ML-r2SCAN+rVV10 predicts that Bi2BaO5(O2) in P21 has a formation energy of -1.2 eV/atom.